| Formula | Space group | Functional | Estimated band gap [eV] |
|---|---|---|---|
| Sr2Mg3Se5 | R-3m | ML-r²SCAN | 2.59 |
| CsNbSBr4 | C2 | ML-r²SCAN+rVV10 | 1.97 |
| Bi2Cd2Sb2Sr3 | #12 | ML-r²SCAN+rVV10 | 0.00 |
| Na3VNi8Te6Pb4 | P4mm | ML-r²SCAN | 0.00 |
| Al4Li15 | #220 | ML-r²SCAN | 0.00 |
| F4LiNaZn | #2 | ML-r²SCAN | 5.46 |
| Zr4N3Cl2 | P-3m1 | ML-r²SCAN | 0.00 |
| Mg3WN4 | Pmn21 | ML-r²SCANh | 4.88 |
| BaF12Sr3Zr | #63 | ML-r²SCAN | 6.80 |
| Co2RuSb | #139 | ML-r²SCAN | 0.00 |
| Pd4Au3Ge | I4/mmm | ML-r²SCAN | 0.00 |
| Ge2IrMg3 | #26 | ML-r²SCAN | 0.00 |